ZrMn4Ga4Al4 (I4/mmm) by ML-r2SCAN → shear modulus μ 77 GPa
Sc3TiC2N2 (P4/mmm) by ML-r2SCAN → shear modulus μ 149 GPa
Cs2NaSbSe4 (#121) by ML-r2SCAN+rVV10 → shear modulus μ 8 GPa
K2Cu2PuTe4 (#12) by ML-r2SCAN+rVV10 → shear modulus μ 15 GPa
MgSiH3 (Pm-3m) by ML-r2SCAN → shear modulus μ 23 GPa
C16H19NO2S (#2) by ML-r2SCAN+rVV10 → shear modulus μ 5 GPa
K4Mn3Cr6NiAs8 (#26) by ML-r2SCAN → shear modulus μ 24 GPa
Ba5NiPd3Zn (#36) by ML-r2SCAN → shear modulus μ 10 GPa
Ca8Sc5Zn6Ga2 (#12) by ML-r2SCAN → shear modulus μ 23 GPa
W3Cr2O15 (P21/m) by ML-r2SCAN+rVV10 → shear modulus μ 32 GPa
La3Ni (#62) by ML-r2SCAN → shear modulus μ 12 GPa
barium zinc pyrovanadate (#14) by ML-r2SCAN → shear modulus μ 25 GPa
BiScS2 (#4) by ML-r2SCAN+rVV10 → shear modulus μ 20 GPa
Ca5SnAs2 (#166) by ML-r2SCAN → shear modulus μ 22 GPa
LiCe2HO3 (#71) by ML-r2SCAN → shear modulus μ 76 GPa
CaMg2AsP (#107) by ML-r2SCAN → shear modulus μ 32 GPa
Zr3Al2Cu12CSe12O (#166) by ML-r2SCAN+rVV10 → shear modulus μ 31 GPa
NiAu2Sn4 (C2/m) by ML-r2SCAN+rVV10 → shear modulus μ 34 GPa
C2H15MgNO11S (P-1) by ML-r2SCAN+rVV10 → shear modulus μ 14 GPa
Si2Nb2O9 (Cmce) by ML-r2SCAN+U → shear modulus μ 76 GPa
Ba3Sr2LaZn4 (#187) by ML-r2SCAN → shear modulus μ 9 GPa
CaAuScTe3 (#63) by ML-r2SCAN+rVV10 → shear modulus μ 18 GPa
Sc2GeSe (#166) by ML-PBEsol → shear modulus μ 49 GPa
Ag2MnSnSe4 (#121) by ML-r2SCAN → shear modulus μ 13 GPa